ML estimates for materials that may not exist (not first-principles results)

When SiO$_{2}$(110) (I-42d) deposited on Ta$_{3}$I$_{7}$(001) is calculated with ML-r²SCAN+rVV10 (remark: this method failed a lab check), the ideal work of separation (W$_{sep}$) is 0.4 J m⁻².
When $\mathrm{Al_{C}}$ in monoclinic C$_{3}$H$_{8}$N$_{2}$S$_{2}$ (P2$_{1}$/c, no. 14) is calculated with ML-r²SCAN with HSE06 band edges (remark: further charges may be stable), the (0/1+) donor level above the valence band is 1.0 eV.